Ag2TlBiCl6 (P21/m) by ML-r²SCAN+rVV10 -> mean electron effective mass 0.98 electron masses